Estimated by a model fitted to DFT

Task: estimate the ML-predicted r2SCAN+rVV10 result for hexagonal La(0001) deposited on orthorhombic InGaN2(010) [wurtzite (10-10)] (remark: this method failed a lab check: work of separation).
Answer: work of separation 3.05 J/m²

Q: What does ML-predicted r2SCAN+rVV10 give for hexagonal Mg(0001) deposited on cubic PtAl(111)?
A: The work of separation is 2.8 J/m².

Task: estimate the ML-predicted r2SCAN+rVV10 result for cubic ZnS(111)A deposited on rhombohedral KErS2(0001).
Answer: work of separation 0.37 J/m²

Task: estimate the ML-predicted r2SCAN+rVV10 result for α-W(110) deposited on hexagonal MoSe2(0001) (remark: this method failed a lab check: work of separation).
Answer: work of separation 1.17 J/m²

Task: estimate the ML-predicted r2SCAN+rVV10 result for cation-ordered rock-salt Li3NbO4(110) deposited on β-ThCl4(101).
Answer: work of separation 0.78 J/m²

Task: estimate the ML-predicted r2SCAN+rVV10 result for hexagonal NiSb(0001) deposited on rhombohedral Bi(0001).
Answer: work of separation 1.48 J/m²

Q: What does ML-predicted r2SCAN+rVV10 give for rhombohedral MoS2(0001) deposited on tetragonal CuInS2(101)?
A: The work of separation is 0.26 J/m².

Q: What does ML-predicted r2SCAN+rVV10 give for cubic ErSb(100) deposited on zinc-blende ZnTe(100) (remark: this method failed a lab check: work of separation)?
A: The work of separation is 0.89 J/m².

Task: estimate the ML-predicted r2SCAN+rVV10 result for orthorhombic Ti3B4(001) deposited on hexagonal Nb2GaC(10-10).
Answer: work of separation 3.59 J/m²

Task: estimate the ML-predicted r2SCAN+rVV10 result for 1T-PdTe2(0001) deposited on cubic SrF2(111) (remark: this method failed a lab check: work of separation).
Answer: work of separation 0.32 J/m²

Task: estimate the ML-predicted r2SCAN+rVV10 result for P4132 Nb3Al2C(100) on P4/nmm BaHBr(001) (remark: this method failed a lab check: work of separation).
Answer: work of separation 0.59 J/m²

Q: What does ML-predicted r2SCAN+rVV10 give for pyroxene-type BiGaO3(010) deposited on rhombohedral ZnSnF6(01-12)?
A: The work of separation is 0.31 J/m².

Task: estimate the ML-predicted r2SCAN+rVV10 result for P-3m1 TiSe2(0001) on Cmc21 WP2(010).
Answer: work of separation 0.32 J/m²

Task: estimate the ML-predicted r2SCAN+rVV10 result for rock-salt InTe(100) deposited on hexagonal LaGa2(0001).
Answer: work of separation 1.99 J/m²

Q: What does ML-predicted r2SCAN+rVV10 give for P-3m1 PtSe2(0001) on Fm-3m Co2FeSi(110)?
A: The work of separation is 1.44 J/m².

Task: estimate the ML-predicted r2SCAN+rVV10 result for hexagonal PdTe(10-11) deposited on rhombohedral AgScO2(01-12) (remark: this method failed a lab check: work of separation).
Answer: work of separation 0.61 J/m²